Surrogate-model predictions

| compound | symmetry | system | functional | result |
|---|---|---|---|---|
| wurtzite AlN | - | first-neighbour pair formed by a single B atom replacing Al and Ni at an interstitial site | ML-HSE06 | binding energy when E_F lies at mid-gap 0.73 eV |
| hexagonal La2O3 | - | silicon in place of one oxygen atom paired with a W_La substitution | surrogate HSE06 | pair binding energy at total charge -3 1.89 eV |
| bixbyite In2O3 | Ia-3 | single Sn atom replacing In adjacent to B at a site normally held by In | ML-predicted HSE06 | binding energy (positive if they attract) (between neutral defects) 0.07 eV |
| cassiterite (SnO2) | - | complex of a single Ti atom replacing Sn and one O atom in an interstitial position at nearest-neighbour separation | ML-HSE06 | defect-pair binding energy for Ti_Sn(0) + O_i(+2) → Ti_Sn–O_i(+2) 0.92 eV |
| 4H-SiC | P63mc | Sc on C's site next to interstitial Li | surrogate HSE06 | fixed-charge binding energy (q = +2) 0.54 eV |
| β-Ga2O3 | - | 1NN complex of an extra O atom between lattice sites with As on the O sublattice | ML-estimated HSE06 | energy released by the reaction As_O(-1) + O_i(0) → As_O–O_i(-1) 0.85 eV |
| silicon | - | single Li interstitial in the first coordination shell of a single Se atom replacing Si | surrogate HSE06 | binding energy associated with Se_Si(0) + Li_i(+1) + e⁻ → Se_Si–Li_i(0) 0.54 eV |
| monoclinic HfO2 | - | B on Hf's site next to a vacancy of O | ML-predicted HSE06 | defect-pair binding energy for B_Hf(-2) + v_O(-1) → B_Hf–v_O(-3) 0.91 eV |
| bixbyite Sc2O3 | - | nearest-neighbor pair of N at an O site and a B atom occupying a Sc site | ML-HSE06 | binding energy at E_F = the conduction band's bottom 0.21 eV |
| α-BeO | - | Ta substituting for Be as a nearest neighbour of the V_O defect | ML-estimated HSE06 | charge-conserving binding energy for Ta_Be(-1) + v_O(-2) → Ta_Be–v_O(-3) 5.01 eV |
| wurtzite GaN | - | Cu interstitial beside a C atom occupying a N site | ML-HSE06 | neutral-state association energy 3.46 eV |
| alpha-quartz SiO2 | P3221 | substitutional Mg on the Si site in the first coordination shell of Lu occupying one Si site | ML-estimated HSE06 | energy released by the reaction Lu_Si(0) + Mg_Si(+1) → Lu_Si–Mg_Si(+1) 2.6 eV |